Estimates, from a fitted model

# ML-estimated Young's modulus [GPa]; ML-estimated melting point [K]
CoSiSn, 170 1275
Nd2GaC, 90 1557
Mg0.6Zn0.4Co2O4, 220 1993
Lu2Ir0.06Ni1.94Te, 90 1660
Ti0.9Ta0.1C, 470 3168
TbTmO3 (Pnma, no. 62), 200 2488
B4Si, 320 1860
AlBFe3, 240 1492
Ti0.76W0.24C (Fm-3m, no. 225), 505 3250
Y2Hf2S7, 100 1827
Fe1.55Co2.45, 210 1742
Cs0.4Rb0.6Cu4Se3, 40 1067
Mn9Co2Bi6P, 73 982
Ba11Sn3N8, 51 1246
F6InNa3 (P21/c), 55 1183
Br2O5, 28 378
EuCo1.66Ni0.34As2, 110 1437
Pt2InC, 150 1305
Sr8Tb2Y2V4O9, 100 1775
Pr2Mn4VO12, 150 1723
Ce0.1Y0.9, 56 1516
TaC0.2982Si0.6958, 310 2435
Hf0.19Ta0.81C, 507 3986
Fe0.4Ru1.6O4, 250 1564